Surrogate-model predictions

Formula; Theory; Remark; Work of separation per unit area [J/m^2]
Ibam Ti6Ge5(011) on R-3m RbLaO2(0001); estimated r2SCAN+rVV10; this method failed a lab check: work of separation; 0.39
Fm-3m Ir(111) on Pm-3m PdCu3(100); estimated r2SCAN+rVV10; -; 4.13
LiZn(111)/TiRu(111); estimated r2SCAN+rVV10; -; 3.65
CoGa(110)/Cr(100); estimated r2SCAN+rVV10; -; 3.34